SrNiCd<sub>2</sub> [Cmcm, no. 63] was studied in ML-r2SCAN meta-GGA, where its compression modulus equals 48.7 GPa.

LaPd<sub>2</sub>Si<sub>3</sub> [I4/mmm, no. 139] was studied in ML-r2SCAN meta-GGA, where its compression modulus equals 126 GPa.

Within ML-r2SCAN meta-GGA, NiRhIr<sub>6</sub> [P4/mmm, no. 123] is found to have a compression modulus of 342 GPa.

Within ML-r²SCAN+U, C<sub>12</sub>H<sub>11</sub>N<sub>3</sub>O<sub>3</sub> [P-1, no. 2] is found to have a compression modulus of 13.2 GPa.

Within ML-r²SCAN+U, BaCdCu<sub>2</sub>S<sub>2</sub>O<sub>2</sub> [Cm, no. 8] is found to have a compression modulus of 63 GPa.

Within ML-r2SCAN meta-GGA, LaScAgGa [F-43m, no. 216] is found to have a compression modulus of 68 GPa.

Within ML-r²SCAN+D4, Li<sub>2</sub>Lu<sub>3</sub>InF<sub>14</sub> [P-1, no. 2] is found to have a compression modulus of 78 GPa.

Within ML-r²SCAN+D4, AlS [R-3m, no. 166] is found to have a compression modulus of 31.9 GPa.

Sc<sub>5</sub>Sn<sub>5</sub>S<sub>2</sub> [C2/m, no. 12] was studied in ML-r²SCAN+rVV10, where its compression modulus equals 76 GPa.

Within ML-r²SCAN+rVV10, HfNiAl [Pnma, no. 62] is found to have a compression modulus of 154 GPa.

Ag2HgTeI2 [Cmc21] was studied in ML-r2SCAN meta-GGA, where its compression modulus equals 23.0 GPa.

Within ML-r2SCAN meta-GGA, ZrCo<sub>5</sub>B<sub>6</sub> [C2/m, no. 12] is found to have a compression modulus of 268 GPa.

Within ML-GGA-PBEsol, Dy<sub>2</sub>Os<sub>2</sub>Ga [C2/c, no. 15] is found to have a compression modulus of 131 GPa.

Within ML-r²SCAN+rVV10, Cs<sub>2</sub>Hf<sub>2</sub>NiTe<sub>6</sub>Pd [P2<sub>1</sub>/m, no. 11] is found to have a compression modulus of 27.8 GPa.

Within ML-r²SCAN+rVV10, Ba<sub>9</sub>Zr<sub>6</sub>Zn<sub>2</sub>Si<sub>3</sub>P<sub>6</sub>Os<sub>9</sub> [P-43m, no. 215] is found to have a compression modulus of 87 GPa.

La<sub>4</sub>MnIn<sub>5</sub>Pd<sub>4</sub> [P2/m, no. 10] was studied in ML-r2SCAN meta-GGA, where its compression modulus equals 74 GPa.

Within ML-r2SCAN meta-GGA, V<sub>2</sub>Cu<sub>2</sub>O<sub>7</sub> [P-1, no. 2] is found to have a compression modulus of 80 GPa.

In2SnBi2 [C2/m] was studied in ML-r²SCAN+rVV10, where its compression modulus equals 44.2 GPa.

Within ML-r2SCAN meta-GGA, Ag3BiTe4 [C2/m] is found to have a compression modulus of 47.7 GPa.

Within ML-r2SCAN meta-GGA, MgAuBr<sub>6</sub> [P2<sub>1</sub>/c, no. 14] is found to have a compression modulus of 11.2 GPa.

Sr<sub>2</sub>La<sub>4</sub>CuPtO<sub>10</sub> [P-1, no. 2] was studied in ML-r²SCAN+U, where its compression modulus equals 122 GPa.

TiMoO2(PO4)2 [P21] was studied in ML-r²SCAN+U, where its compression modulus equals 57 GPa.

AuCl [P4<sub>2</sub>/ncm, no. 138] was studied in ML-r²SCAN+rVV10, where its compression modulus equals 18.3 GPa.

Hf<sub>4</sub>BeCu<sub>2</sub>Ni<sub>3</sub> [P6<sub>3</sub>/mmc, no. 194] was studied in ML-GGA-PBEsol, where its compression modulus equals 158 GPa.